Estimates, from a fitted model

For each compound: ML-estimated band gap [electronvolts]; ML-estimated electronic dielectric constant; ML-estimated volume per atom V₀ [Å³]; ML-estimated formation energy [eV/at.]
Cs2SrGeS4 is 3.7 3.92 31 -1.5
SnGa2O3F2 is 3.6 3.75 12.7 -2.3
Na2Sn0.97Ge0.03TeSe6 is 1.6 7.2 28 -0.53
NaP0.6N0.4O3 (R-3c) is 4.4 2.17 12.5 -1.9
Dy3AlS6 is 2.9 5.8 22 -2.1
Rb0.8Cs0.2EuS2 is 1.9 4.88 29 -1.9
OsCl5 is 1.4 4.79 26 -0.60
Cu2Mo3S4 (P-1) is 0.8 13.6 16.2 -0.63
Zn0.97Cu0.03O is 3.2 3.75 12.0 -1.8
InSGa is 1.2 9.7 23 -0.57
CsHg0.15Ge0.85Br3 is 2.4 4.68 36 -1.3
AlAg5Se4 is 1.3 7.6 22 -0.36
Ba2ClSb7O14 is 3.1 4.12 17.6 -1.9
Sr2SmZnCd3P5 is 1.3 10.4 23 -0.8
KIn0.26Se1.74O6 is 4.2 2.71 15.7 -1.2
Rb2LiIn3Se6 (C2/c) is 2.4 4.76 31 -1.0
Y2TeO2 is 2.2 6.3 19.0 -3.3
KNbAgS3 is 1.5 7.1 23 -1.0
CeMg2ZnH7 is 2.3 4.75 10.4 -0.41
Li2PdTeO6 is 2.2 4.66 10.6 -1.4
Si0.2Te0.18Pb0.8Se0.82 is 0.70 15.6 29 -0.44
Ge0.99Dy0.01S2 is 3.5 5.1 25 -0.45
CsCd4Ga5O12 is 2.9 3.57 13.7 -1.9
Ga4BiH3O9 is 3.3 3.89 10.1 -1.7
Gd2Co3Ag6Sn3S15 is 1.3 7.4 21 -0.71
ZnFe12(H5Se12)2 is 0.8 8.3 19.8 -0.32
In0.9Cr0.1PS4 is 2.7 5.2 24 -0.51
Ag2TiS3 is 1.1 10.2 19.5 -0.75
Ca8MgGa2SF30 is 8.9 1.94 13.1 -3.6
Dy0.8Ho0.2NbO4 is 4.7 4.57 12.4 -3.4
MgGaAsSe is 2.2 7.0 24 -0.9
RbFeBr4 is 2.1 3.51 34 -1.2